Approximate values from a learned model for known or invented materials (not first-principles results):

Calculations on the point defect Va$_\text{Nb}^{0}$ in Y$_3$NbRh$_3$Au$_2$ intermetallic in C2/m, monoclinic (in the niobium-rich limit) with ML-r²SCAN yield an E$_{form}$ of 1.7 eV.
With ML-r²SCAN, we obtain for the point defect Va$_\text{La}^{0}$ in strontium lanthanum rhodium oxide Sr$_3$LaRhO$_6$ in R$\bar{3}$c, rhombohedral (in the lanthanum-rich limit) an E$_{form}$ of 8.0 eV.